Neural-network predictions for materials that may not exist.

* In0.5625Ga0.4375As/GaAs on InP(001): ML-HSE06 with spin–orbit coupling (remark: this method failed a lab check) hole barrier from the first layer into the second -0.15 eV
* β-Al0.75In0.25GaO3/β-Al0.75Ga1.25O3 on β-Al0.5Ga1.5O3(−201): an ML model of a dielectric-dependent hybrid with spin–orbit coupling (remark: this method failed a lab check) hole barrier from the first layer into the second 0.21 eV